{"compound": "CaI2·8H2O", "space_group": "P-1", "method": "ML-r²SCAN+rVV10", "bulk modulus [GPa]": 18.1}
{"compound": "Ag2SeS3", "space_group": "I4/mmm", "method": "ML-r²SCAN+rVV10", "bulk modulus [GPa]": 69}
{"compound": "CaPdBr5", "space_group": "P-1", "method": "ML-r2SCAN", "bulk modulus [GPa]": 12.3}
{"compound": "ThHfN2", "space_group": "R-3m", "method": "ML-r2SCAN", "bulk modulus [GPa]": 224}
{"compound": "Co3RhSe8", "space_group": "C2/m", "method": "ML-r²SCAN+rVV10", "bulk modulus [GPa]": 64}
{"compound": "Bi4Ta3O14", "space_group": "C2/c", "method": "ML-r2SCAN", "bulk modulus [GPa]": 118}
{"compound": "Sc2Zn6Co3", "space_group": "P-62m", "method": "ML-r2SCAN", "bulk modulus [GPa]": 99}
{"compound": "Ti3Mn4Sb2As2", "space_group": "I-4m2", "method": "ML-r2SCAN", "bulk modulus [GPa]": 79}
{"compound": "HfNiAl5", "space_group": "P4/mmm", "method": "ML-r2SCAN", "bulk modulus [GPa]": 120}
{"compound": "Y15ThN16", "space_group": "Im-3m", "method": "ML-r2SCAN", "bulk modulus [GPa]": 170}
{"compound": "Si6Ag3Sb2S4", "space_group": "P21/c", "method": "ML-r2SCAN", "bulk modulus [GPa]": 47.8}
{"compound": "Sb6W3Se16O8", "space_group": "P212121", "method": "ML-r²SCAN+U", "bulk modulus [GPa]": 16.6}